1. Hg0.3125Zn0.6875Se/In0.375Ga0.625As0.8125Sb0.1875 interface (substrate: InP(001)): ML-HSE06 with spin–orbit coupling (remark: this method failed a lab check) conduction band offset ΔEc (positive if lower in the first layer) 0.03 eV
2. In0.375Al0.4375Ga0.1875As0.3125Sb0.6875/GaAs0.5625Sb0.4375 interface (substrate: AlAs0.5625Sb0.4375(001)): ML-HSE06 with spin–orbit coupling (remark: this method failed a lab check) conduction band offset ΔEc (positive if lower in the first layer) -0.39 eV
3. In0.0625Al0.9375N/In0.0625Ga0.9375N interface (substrate: Cd0.25Zn0.75O(0001)): ML-HSE06 with spin–orbit coupling (remark: this method failed a lab check) conduction band offset ΔEc (positive if lower in the first layer) -1.08 eV
4. In0.875Ga0.125As/Hg0.0625Zn0.9375Te interface (substrate: AlAs0.375Sb0.625(110)): ML-HSE06 with spin–orbit coupling (remark: this method failed a lab check) conduction band offset ΔEc (positive if lower in the first layer) 1.46 eV
5. AlAs0.625Sb0.375/Al0.625Ga0.375As0.8125Sb0.1875 interface (substrate: InP(001)): ML-HSE06 with spin–orbit coupling (remark: this method failed a lab check) conduction band offset ΔEc (positive if lower in the first layer) 0.02 eV
6. GaSb/In0.0625Al0.9375As0.5Sb0.5 interface (substrate: GaAs(001)): ML-HSE06 with spin–orbit coupling (remark: this method failed a lab check) conduction band offset ΔEc (positive if lower in the first layer) -0.16 eV
7. In0.1875Al0.75Ga0.0625As0.1875P0.8125/In0.125Al0.5Ga0.375As0.625P0.375 interface (substrate: GaAs(001)): ML-HSE06 with spin–orbit coupling (remark: this method failed a lab check) conduction band offset ΔEc (positive if lower in the first layer) 0.29 eV
8. Al0.875Ga0.125As/In0.75Ga0.25As interface (substrate: In0.0625Al0.9375As(001)): ML-HSE06 with spin–orbit coupling (remark: this method failed a lab check) conduction band offset ΔEc (positive if lower in the first layer) -0.77 eV
9. Zn0.3125Cd0.6875Se/Cd0.875Mg0.125S0.625Se0.375 interface (substrate: InP(110)): ML-HSE06 with spin–orbit coupling (remark: this method failed a lab check) conduction band offset ΔEc (positive if lower in the first layer) 0.01 eV
10. GaAs/In0.875Ga0.125As interface (substrate: GaSb(110)): ML-HSE06 with spin–orbit coupling (remark: this method failed a lab check) conduction band offset ΔEc (positive if lower in the first layer) 0.00 eV
11. InAs/InP0.625Sb0.375 interface (substrate: Al0.5625Ga0.4375Sb(001)): ML-HSE06 with spin–orbit coupling (remark: this method failed a lab check) conduction band offset ΔEc (positive if lower in the first layer) 0.44 eV
12. In0.5625Ga0.4375P/Al0.75Ga0.25As interface (substrate: Al0.1875Ga0.8125As(001)): ML-HSE06 with spin–orbit coupling (remark: this method failed a lab check) conduction band offset ΔEc (positive if lower in the first layer) 0.15 eV
13. Al0.875Ga0.125As/Al0.875Ga0.125P on GaAs(001): ML-HSE06 with spin–orbit coupling (remark: this method failed a lab check) conduction band offset ΔEc (positive if lower in the first layer) -0.45 eV
14. In0.8125Ga0.1875As/AlAs interface (substrate: In0.125Al0.875As(001)): ML-HSE06 with spin–orbit coupling (remark: this method failed a lab check) conduction band offset ΔEc (positive if lower in the first layer) 0.73 eV
15. In0.0625Al0.9375N/In0.125Al0.6875Ga0.1875N interface (substrate: Al0.3125Ga0.6875N(0001)): ML-HSE06 with spin–orbit coupling (remark: this method failed a lab check) conduction band offset ΔEc (positive if lower in the first layer) -0.63 eV
16. In0.75Ga0.25As/InAs0.875Sb0.125 interface (substrate: GaSb(001)): ML-HSE06 with spin–orbit coupling (remark: this method failed a lab check) conduction band offset ΔEc (positive if lower in the first layer) 0.00 eV
17. GaSb/In0.625Ga0.375As0.5P0.5 interface (substrate: In0.6Ga0.4As(001)): ML-HSE06 with spin–orbit coupling (remark: this method failed a lab check) conduction band offset ΔEc (positive if lower in the first layer) -0.69 eV
18. In0.75Ga0.25As0.4375P0.1875Sb0.375/Al0.8125Ga0.1875Sb interface (substrate: GaSb(001)): ML-HSE06 with spin–orbit coupling (remark: this method failed a lab check) conduction band offset ΔEc (positive if lower in the first layer) 1.11 eV
19. In0.5Al0.0625Ga0.4375As0.75P0.25/In0.0625Al0.625Ga0.3125As on InP(110): ML-HSE06 with spin–orbit coupling (remark: this method failed a lab check) conduction band offset ΔEc (positive if lower in the first layer) 0.50 eV
20. In0.4375Ga0.5625As0.75P0.25/Al0.875Ga0.125As on GaAs(001): ML-HSE06 with spin–orbit coupling (remark: this method failed a lab check) conduction band offset ΔEc (positive if lower in the first layer) 0.38 eV
21. Zn0.25Mg0.75Se/In0.4375Ga0.5625As interface (substrate: In0.25Al0.75As(001)): ML-HSE06 with spin–orbit coupling (remark: this method failed a lab check) conduction band offset ΔEc (positive if lower in the first layer) -0.77 eV
22. Al0.25Ga0.75N/Mg0.0625Zn0.9375O on ZnO(0001): ML-HSE06 with spin–orbit coupling (remark: this method failed a lab check) conduction band offset ΔEc (positive if lower in the first layer) -0.52 eV
23. In0.0625Ga0.9375P/In0.5625Al0.4375As0.3125P0.6875 interface (substrate: GaAs(001)): ML-HSE06 with spin–orbit coupling (remark: this method failed a lab check) conduction band offset ΔEc (positive if lower in the first layer) 0.18 eV
24. ZnSe/Al0.25Ga0.75As0.875Sb0.125 interface (substrate: GaAs(001)): ML-HSE06 with spin–orbit coupling (remark: this method failed a lab check) conduction band offset ΔEc (positive if lower in the first layer) 0.12 eV
25. AlAs0.3125Sb0.6875/Hg0.5625Zn0.4375S0.375Te0.625 interface (substrate: In0.625Al0.375As(001)): ML-HSE06 with spin–orbit coupling (remark: this method failed a lab check) conduction band offset ΔEc (positive if lower in the first layer) -0.98 eV
26. GaAs0.5Sb0.5/GaAs0.8125P0.1875 interface (substrate: GaAs(001)): ML-HSE06 with spin–orbit coupling (remark: this method failed a lab check) conduction band offset ΔEc (positive if lower in the first layer) -0.09 eV
27. AlAs0.75Sb0.25/In0.375Al0.625As interface (substrate: InSb(001)): ML-HSE06 with spin–orbit coupling (remark: this method failed a lab check) conduction band offset ΔEc (positive if lower in the first layer) -0.13 eV
28. In0.125Ga0.875As0.6875P0.3125/In0.25Al0.75As0.1875P0.8125 interface (substrate: Si0.25Ge0.75(001)): ML-HSE06 with spin–orbit coupling (remark: this method failed a lab check) conduction band offset ΔEc (positive if lower in the first layer) -0.08 eV
29. In0.625Al0.375P/In0.125Ga0.875P interface (substrate: GaAs(001)): ML-HSE06 with spin–orbit coupling (remark: this method failed a lab check) conduction band offset ΔEc (positive if lower in the first layer) -0.15 eV
30. In0.5Ga0.5As0.5P0.5/In0.9375Al0.0625As0.3125P0.6875 interface (substrate: GaAs(001)): ML-HSE06 with spin–orbit coupling (remark: this method failed a lab check) conduction band offset ΔEc (positive if lower in the first layer) -0.11 eV
31. ZnS0.5Te0.5/Zn0.75Cd0.25Se0.9375Te0.0625 interface (substrate: GaAs(001)): ML-HSE06 with spin–orbit coupling (remark: this method failed a lab check) conduction band offset ΔEc (positive if lower in the first layer) -0.64 eV
32. GaAs0.75P0.25/GaAs0.375Sb0.625 interface (substrate: GaAs(001)): ML-HSE06 with spin–orbit coupling (remark: this method failed a lab check) conduction band offset ΔEc (positive if lower in the first layer) 0.05 eV